Zr2InN(0001) [P6_3/mmc] on a NiSi(001) [Pnma] substrate by ML-r2SCAN+rVV10 => shortest film–substrate distance 2.55 Å
LaGa2(10-11) [P6/mmm] on a Pt2B(0001) [P6_3/mmc] substrate by ML-r2SCAN+rVV10 => shortest film–substrate distance 2.47 Å
RuSb2(010) [Pnnm] on a HfO2(100) [P4_2/nmc] substrate by ML-r2SCAN+rVV10 => shortest film–substrate distance 2.08 Å
P63/mmc Zr(10-10) on I4/mmm Ba4As2O(001) by ML-r2SCAN+rVV10 => shortest film–substrate distance 2.73 Å